AgY0.99Er0.01F4 datasheet
ML-estimated thermal conductivity κ (typ.): 1.5 W/(m K)
This thesis concerns Cu2MgGeSe4, which has an ML-estimated total thermal conductivity of 1.60 W/mK.
At room temperature the ML-estimated thermal conductivity κ of ZrSiRh is approximately 5.7 W m⁻¹ K⁻¹.
As a reference point, KAgS (space group Pnma) has an ML-estimated thermal conductivity κ of 0.70 W/(m K).